# ML estimates for materials that may not exist

According to ML-r²SCAN+rVV10 with HSE06 band edges, the Sb(01-12)/1L GaTe contact (remark: this method failed a lab check) has an electron barrier of 0.65 eV.

According to ML-r²SCAN+rVV10 with HSE06 band edges, the TaSe₂/1L SnS₂ contact (remark: this method failed a lab check) has an electron barrier of 0.65 eV.